Surrogate-model predictions

crystal, method, remark, result
pyrite-type CuS₂(100) on a tetragonal ZrO₂(001) substrate, ML-r2SCAN+rVV10, this method failed a lab check: work of separation, interface separation energy 0.38 J/m^2
fcc Au(110) on a hexagonal MgTe(10-10) substrate, ML-r2SCAN+rVV10, this method failed a lab check: work of separation, interface separation energy 1.07 J/m^2
cubic TiRu(111) on a bcc W(100) substrate, ML-r2SCAN+rVV10, -, interface separation energy 5.4 J/m^2
CsCl-type SmRh(100) on a tetragonal Sr₂Nb₅O₉(001) substrate, ML-r2SCAN+rVV10, -, interface separation energy 2.27 J/m^2
hexagonal Mo₂GaC(0001) on an orthorhombic GdAlO₃(110) substrate, ML-r2SCAN+rVV10, this method failed a lab check: work of separation, interface separation energy 2 J/m^2
hexagonal Hf₅Al₃N(10-10) on an orthorhombic YSi(010) substrate, ML-r2SCAN+rVV10, -, interface separation energy 1.94 J/m^2
P6/mmm TaB2(10-12) on Fd-3m TiW(100) [bcc (100)], ML-r2SCAN+rVV10, -, interface separation energy 5.24 J/m^2
Ru(0001)/CaO(110) stack, ML-r2SCAN+rVV10, this method failed a lab check: a work of adhesion's change between two substrates, work of interfacial separation per unit area 1.62 J/m^2
monoclinic Pt₆Si₅(001) on a fcc Ag(110) substrate, ML-r2SCAN+rVV10, -, interface separation energy 2.26 J/m^2
cubic LaPb₃(111) on a rhombohedral PtTe(0001) substrate, ML-r2SCAN+rVV10, -, interface separation energy 0.98 J/m^2
L12 NbRh₃(111) on a cubic LaTe(100) substrate, ML-r2SCAN+rVV10, -, interface separation energy 2.51 J/m^2
monoclinic CoGe(001) on a cubic La(111) substrate, ML-r2SCAN+rVV10, -, interface separation energy 3.56 J/m^2
antiperovskite Na₃OCl(110) on a cubic InAs(110) substrate, ML-r2SCAN+rVV10, -, interface separation energy 1.08 J/m^2
hexagonal NbSi₂(10-10) on a fcc Ni(100) substrate, ML-r2SCAN+rVV10, -, interface separation energy 4.5 J/m^2
trigonal NiTe₂(0001) on an α-V₃S(110) substrate, ML-r2SCAN+rVV10, -, interface separation energy 1.72 J/m^2
cubic NiAl(110) on a bcc Ta(100) substrate, ML-r2SCAN+rVV10, -, interface separation energy 3.7 J/m^2
bcc Cs(100) on a cubic TiC(100) substrate, ML-r2SCAN+rVV10, -, interface separation energy 0.51 J/m^2
hexagonal TaS₂(0001) on a hexagonal SrAgP(10-10) substrate, ML-r2SCAN+rVV10, this method failed a lab check: work of separation, interface separation energy 0.74 J/m^2
hexagonal Ta₄AlC₃(0001) on a tetragonal ZnCN₂(110) substrate, ML-r2SCAN+rVV10, this method failed a lab check: work of separation, interface separation energy 1.54 J/m^2
monoclinic HfS₃(001) on a cubic CdTe(110) substrate, ML-r2SCAN+rVV10, -, interface separation energy 0.18 J/m^2
Al(001) on MoB(110) (α-MoB structure), ML-r2SCAN+rVV10, "this method has passed no lab check, and failed one on pairs that react", work of interfacial separation per unit area 3.05 J/m^2
hexagonal NiSb(0001) on a hexagonal BeO(10-10) substrate, ML-r2SCAN+rVV10, this method failed a lab check: work of separation, interface separation energy 1.14 J/m^2
Zn(0001)/PdSi(011) stack, ML-r2SCAN+rVV10, "this method has passed no lab check, and failed one on pairs that react", work of interfacial separation per unit area 1.71 J/m^2
Cmcm TaB(111) on Fm-3m ThSe(100), ML-r2SCAN+rVV10, -, interface separation energy 2.11 J/m^2